Approximate values: calculated results with some random noise added.

Based on approximate DFT (r2SCAN), the E_rel (lowest found at r = 3.55 Å, q = -1, zero at the nearest pair) for beryllium incorporated on the gallium sublattice neighboring sulfur incorporated on the oxygen sublattice in beta-Ga₂O₃ (C2/m, #12) is estimated at 0.50 eV.
The predicted work of separation (WoS) for Cc Cu2SiSe3(010) on P-4m2 InGaSb2(100) [zincblende (110)], using approximate r²SCAN+rVV10, is 0.53 J/m².
Property: electron barrier height; system: a CuZn(110)/La₂SiO₅(100) (X1 oxyorthosilicate type) stack; approximate r²SCAN+rVV10 with HSE06 band edges value: about 2.8 eV.
We consider Ta alloyed with vanadium (T = 900 K), for which the approximate DFT (r2SCAN) E_seg at the most stable site is -0.78 eV.
The predicted binding energy (positive if bound) for neutral defects for Sr on Hf's site next to Y on Hf's site in monoclinic HfO2 (P21/c) (remark: the host may rearrange around Sr_Hf–Y_Hf(0); the host may rearrange around Sr_Hf(0)), using approximate hybrid DFT (HSE06), is about 0.5 eV.
The approximate DFT (r2SCAN) value of the E_rel (replacing Ga, GaN atomic layer 3, ref. main interface site) for Fe in place of Al or Ga at the interface of AlN on GaN(0001) (2.85×10¹⁴ per cm²) is 0.00 eV.
We consider Sb_As at the In₀.₂₅Ga₀.₇₅As/GaAs(001) interface (0.78×10¹⁴ per cm²), for which the approximate DFT (r2SCAN) E_seg (relative to bulk GaAs) is -0.06 eV.
The approximate hybrid DFT (HSE06) prediction for the binding energy (positive if bound) for neutral defects of Be on Al's site next to Sc on Al's site in wurtzite AlN (P63mc) is 0.30 eV.
Our approximate DFT (r2SCAN) estimate of the trap level Et − Ev (0/−) for La on Ca's site next to Y on Ca's site in CaF2 (Fm-3m) (remark: the host may rearrange around La_Ca–Y_Ca(0); the host may rearrange around La_Ca–Y_Ca(-1)) is about 7.45 eV.
Here the valence band offset of GaSb with respect to In₀.₆₂₅Al₀.₃₇₅As₀.₅₆₂₅Sb₀.₄₃₇₅ for the GaSb/In₀.₆₂₅Al₀.₃₇₅As₀.₅₆₂₅Sb₀.₄₃₇₅ heterojunction, strained to GaSb (001) is given by approximate HSE06 + spin-orbit coupling as 0.48 eV.
For the binding energy (positive if bound) for neutral defects for an oxygen-site vacancy neighboring a strontium-site vacancy in tetragonal SrTiO₃ (remark: sensitive to the host's soft mode; the perfect host can distort, which the reference lacks; the host may rearrange around v_Sr(0)), the approximate hybrid DFT (HSE06) value is about 6.02 eV.
The approximate r²SCAN+rVV10 with HSE06 band edges prediction for the electron barrier height of Im-3m Mo(100) on P63cm GdInO3(10-10) (remark: this method failed a lab check: a barrier's change between two metals on one substrate; 4f levels left out) is about 0.10 eV.
Next is the Ge/Si₀.₂₅Ge₀.₇₅(001) heterojunction with Cl incorporated interstitially at the interface (0.79×10¹⁴ per cm²) (remark: another sort of site lies lower; the alloy is an ordered stand-in), where approximate DFT (r2SCAN) puts the E_seg (relative to bulk Si₀.₂₅Ge₀.₇₅) at 0.05 eV.
